Properties predicted by machine learning (not first-principles results):

[ML-r2SCAN+U shifted to the HSE06 gap] FeO(ClO4) in C2/c: energy at which direct absorption first reaches 10 per micrometre = 3.52 eV
[ML-r2SCAN+rVV10 shifted to the HSE06 gap] Ni2AlSb(OH)12 in P-3: energy at which direct absorption first reaches 10 per micrometre = 6.41 eV
[ML-r2SCAN shifted to the HSE06 gap+SOC] SrPb(OH)2Cl2 in Cm: energy at which direct absorption first reaches 10 per micrometre = 4.57 eV
[ML-r2SCAN+rVV10 shifted to the HSE06 gap] Cs4BeZnTe4 in Ibam: energy at which direct absorption first reaches 10 per micrometre = 3.53 eV
[ML-r2SCAN+U+rVV10 shifted to the HSE06 gap] Ba6FeAt3Br9Cl2 in P-1: energy at which direct absorption first reaches 10 per micrometre = 5.11 eV
[ML-r2SCAN+rVV10 shifted to the HSE06 gap] CaPb3Br8 in R-3m: energy at which direct absorption first reaches 10 per micrometre = 4.42 eV
[ML-r2SCAN shifted to the HSE06 gap] CsAcNb2O7 in P4/mmm: energy at which direct absorption first reaches 10 per micrometre = 4.98 eV
[ML-r2SCAN+U shifted to the HSE06 gap] Ra2NiWO6 in Fm-3m: energy at which direct absorption first reaches 10 per micrometre = 4.69 eV
[ML-r2SCAN shifted to the HSE06 gap] PbEu(OH)2I2 in Cm: energy at which direct absorption first reaches 10 per micrometre = 2.91 eV
[ML-r2SCAN shifted to the HSE06 gap] Sr2La2O5 in P21/c: energy at which direct absorption first reaches 10 per micrometre = 5.65 eV
[ML-r2SCAN+U shifted to the HSE06 gap] CsPuF4 in C2/c: energy at which direct absorption first reaches 10 per micrometre = 6.38 eV
[ML-r2SCAN+rVV10 shifted to the HSE06 gap] Na2PbF4 in P-1: energy at which direct absorption first reaches 10 per micrometre = 5.91 eV
[ML-r2SCAN+rVV10 shifted to the HSE06 gap] Ag2TcCl6 in R-3: energy at which direct absorption first reaches 10 per micrometre = 2.83 eV
[ML-r2SCAN shifted to the HSE06 gap+SOC] Na3HS in Pban: energy at which direct absorption first reaches 10 per micrometre = 4.32 eV
[ML-r2SCAN+rVV10 shifted to the HSE06 gap] CsNa2Br3 in P-3m1: energy at which direct absorption first reaches 10 per micrometre = 6.19 eV
[ML-r2SCAN shifted to the HSE06 gap] Pb2GeO4 in Pbca: energy at which direct absorption first reaches 10 per micrometre = 4.31 eV
[ML-r2SCAN+U shifted to the HSE06 gap] CoMn2SiS4 in Cm: energy at which direct absorption first reaches 10 per micrometre = 1.98 eV
[ML-r2SCAN+U shifted to the HSE06 gap] CaMgO2 in Fd-3m: energy at which direct absorption first reaches 10 per micrometre = 6.50 eV
[ML-r2SCAN+rVV10 shifted to the HSE06 gap] Li2PtBr6 in R-3m: energy at which direct absorption first reaches 10 per micrometre = 2.89 eV
[ML-r2SCAN+rVV10 shifted to the HSE06 gap] Cs2Pt3UTe6 in P1: energy at which direct absorption first reaches 10 per micrometre = 1.74 eV
[ML-r2SCAN shifted to the HSE06 gap] BaEr2MnS5 in I4/mcm: energy at which direct absorption first reaches 10 per micrometre = 3.21 eV
[ML-r2SCAN shifted to the HSE06 gap] B10Te6Au10Se9S5 in P2: energy at which direct absorption first reaches 10 per micrometre = 2.27 eV
[ML-r2SCAN shifted to the HSE06 gap] Cu2MnSiSe2S2 in Fmm2: energy at which direct absorption first reaches 10 per micrometre = 2.92 eV
[ML-r2SCAN+rVV10 shifted to the HSE06 gap] CsCaBr3 in Pm-3m: energy at which direct absorption first reaches 10 per micrometre = 6.45 eV
[ML-r2SCAN+rVV10 shifted to the HSE06 gap] Si8H8Cu2CoBr6O11 in P-1: energy at which direct absorption first reaches 10 per micrometre = 5.74 eV
[ML-r2SCAN+rVV10 shifted to the HSE06 gap] Ba5Ca2Sb4O2 in C2/m: energy at which direct absorption first reaches 10 per micrometre = 1.92 eV
[ML-r2SCAN shifted to the HSE06 gap] LiScW2O8 in C2/c: energy at which direct absorption first reaches 10 per micrometre = 5.27 eV
[ML-r2SCAN shifted to the HSE06 gap] LaYCu2O2Te2 in P4mm: energy at which direct absorption first reaches 10 per micrometre = 2.99 eV
[ML-r2SCAN shifted to the HSE06 gap] Li3Mg2AuO6 in C2/m: energy at which direct absorption first reaches 10 per micrometre = 3.99 eV
[ML-r2SCAN+rVV10 shifted to the HSE06 gap] C7H7ClO2Ca in P2_1/c: energy at which direct absorption first reaches 10 per micrometre = 4.96 eV
[ML-r2SCAN+rVV10 shifted to the HSE06 gap] S13H17PO3 in P-1: energy at which direct absorption first reaches 10 per micrometre = 4.66 eV
[ML-r2SCAN shifted to the HSE06 gap] ordered Ba0.5Ca0.5O in C2/m: energy at which direct absorption first reaches 10 per micrometre = 5.09 eV